Calculated results with some random noise added

MgO (space group Fm-3m), nearest-neighbor pair of a vacancy on the oxygen site and substitutional scandium on the magnesium sublattice by approximate HSE06 => transition level above valence band (+1/0) 5.71 eV